ML estimates for known or invented materials.

When Ba2CeCu2Se5 (C2/m) is calculated with ML-HSE06, the estimated direct band gap with SOC is 1.10 eV.
When rhombohedral Ca$_{4}$MgZnRe$_{2}$O$_{13}$ (R3m, No. 160) is calculated with ML-HSE06, the estimated direct band gap with SOC is 3.13 eV.
We ran ML-HSE06 on monoclinic ordered GeSe$_{0.2}$Te$_{0.8}$ (C2/m, No. 12) and found that its estimated direct band gap with SOC is 0.22 eV.
We ran ML-HSE06 on monoclinic Ca$_{2}$PtHfO$_{6}$ (P2$_{1}$/c, No. 14) and found that its estimated direct band gap with SOC is 3.44 eV.
We ran ML-HSE06 on Tb6BiI10 (P-1) (remark: 4f levels left out) and found that its estimated direct band gap with SOC is 0.56 eV.
When monoclinic BaSr$_{2}$RaSe$_{4}$ (P2/m, No. 10) is calculated with ML-HSE06, the estimated direct band gap with SOC is 2.77 eV.
When triclinic C$_{16}$H$_{12}$N$_{2}$S (P$\bar{1}$, No. 2) is calculated with ML-r2SCAN+rVV10, the estimated direct band gap with SOC is 2.71 eV.
We ran ML-HSE06 on trigonal Ba$_{4}$RaSr$_{2}$Si$_{2}$WO$_{14}$ (P$\bar{3}$m1, No. 164) and found that its estimated direct band gap with SOC is 4.38 eV.
We ran ML-HSE06 on monoclinic K$_{3}$Na$_{2}$LiWO$_{6}$ (Cc, No. 9) and found that its estimated direct band gap with SOC is 5.01 eV.
We ran ML-GW (G0W0@r2SCAN) on Ga3CuAg2Se4S2 (C2) and found that its estimated direct band gap with SOC is 1.29 eV.
We ran ML-HSE06 on rhombohedral CsTaWN$_{4}$ (R$\bar{3}$m, No. 166) and found that its estimated direct band gap with SOC is 2.72 eV.
We ran ML-r²SCAN on Ce2Te7O17Cl2 (P2/c) and found that its estimated direct band gap with SOC is 1.41 eV.